{"compound": "Na3YSi6O15", "space_group": "C2/m", "system": "manganese substitutional on yttrium", "method": "ML-r2SCAN with HSE06 band edges", "remark": "further charges may be stable", "ε(+/0) − Ev [eV]": 1.56}
{"compound": "monolayer HfSe2/Nb2CS2", "method": "ML-r2SCAN+rVV10 with HSE06 band edges", "remark": "this method failed a lab check", "n-SBH [eV]": 0.88}